# Surrogate-model predictions for known or invented materials

Compound; Symmetry; Method; Shear modulus G [GPa]
CuGaO(PO4); Pnma; ML-r2SCAN+U; 57